Machine-learning estimates, not calculations

crystal & theory & work of separation per unit area [J/m2] \\
\hline
film of CuScO$_2$(11$\bar{2}$0) on Si(110) & surrogate r2SCAN+rVV10 & 1.92 \\